These calculated values have been blurred a little, so none is exact

With approximate HSE, we obtain for the tungsten-tin pair (W_Hf–Sn_Hf) in monoclinic HfO2 [P2_1/c] a (2+/+) level relative to the valence band maximum of 3 eV.
Calculations on the vacancy-calcium pair (V_Al–Ca_Al) in wurtzite AlN with approximate HSE (remark: Ca_Al–v_Al(+2) can rearrange into a lower defect; the host may rearrange around Ca_Al–v_Al(+2); Ca_Al–v_Al(+1) can rearrange into a lower defect; the host may rearrange around Ca_Al–v_Al(+1); Ca_Al–v_Al can rearrange into a lower defect) yield a (2+/+) level relative to the valence band maximum of 1 eV.
Calculations on the phosphorus-carbon pair (P_Si–C_Si) in diamond cubic Si [Fd-3m] with approximate HSE yield a (+/0) level relative to the valence band maximum of 0.42 eV.
With approximate HSE, we obtain for Hf on Si's site next to O on N's site in beta-Si3N4 [P63/m] (remark: the host may rearrange around Hf_Si–O_N(-1)) a (−/3−) level relative to the valence band maximum of 4.59 eV.
With approximate HSE, we obtain for the titanium-calcium pair (Ti_Ga–Ca_Ga) in beta-Ga2O3 [C2/m] (remark: at or just beyond a band edge in HSE06) a (0/−) level relative to the valence band maximum of 4.11 eV.
Calculations on W on In's site next to interstitial H in InGaZnO4 [P2/m] (an ordered alloy) with approximate HSE yield a (3+/2+) level relative to the valence band maximum of 2.21 eV.
With approximate HSE, we obtain for the vacancy-fluorine pair (V_O–F_O) in alpha-Al2O3 a (3+/2+) level relative to the valence band maximum of 3.36 eV.